Crystal	Symmetry	System	Method	Remark	Result
cubic RbAu(110)/tetragonal ZnGeAs$_2$(101) heterojunction	-	-	ML-r2SCAN+rVV10 with HSE06 band edges	-	valence band lineup (RbAu measured from ZnGeAs$_2$) 0.0 eV
Ti4NbH4O8	Pmmm	-	ML-hybrid DFT (HSE06)	-	estimated bandgap energy 0.1 eV
monolayer SnSe2 on Ga(010)	-	-	ML-r2SCAN+rVV10 with HSE06 band edges	this method failed a lab check	n-type Schottky barrier 0.4 eV
Rh$_2$Al	Pnma, no. 62	neutral V$_{\mathrm{Rh}}$ center, Rh-rich regime	ML-DFT (r2SCAN)	-	formation enthalpy 1.6 eV
Y$_5$Pd$_2$Te$_2$	Cmce, no. 64	-	ML-DFT (r2SCAN)	-	estimated bandgap energy 0.0 eV
ScZr$_2$Rh$_2$	I4/mmm, no. 139	-	ML-DFT (r2SCAN)	-	K$_0$ 133 GPa
RbNa$_2$TaO$_4$(1 0 1) surface	I-42m, no. 121	from the bulk band edges	ML-DFT (r2SCAN)	-	ionization potential (IP) 4.8 eV
Sr$_3$Ca$_3$AgPd$_6$	P-1, no. 2	-	ML-DFT (r2SCAN)	-	K$_0$ 51 GPa
Au3Mg on amorphous Al2O3	-	-	ML-DFT (r2SCAN)	a learned potential made the glass; this method failed a lab check	effective workfunction Φ$_{eff}$ 4.2 eV
CaRu2PdGa4	R-3m	-	ML-DFT (r2SCAN)	-	ΔE$_f$ -0.4 eV/atom
BaYAgSe$_3$	Cmcm, no. 63	La$_{\mathrm{Ba}}$ center	ML-r2SCAN+rVV10 with HSE06 band edges	further charges may be stable	transition level ε(+/0) measured from the VBM 2.0 eV
amorphous Mo42K30B28 oxide	-	-	ML-r2SCAN+rVV10	a learned potential made the glass	elastic modulus 28 GPa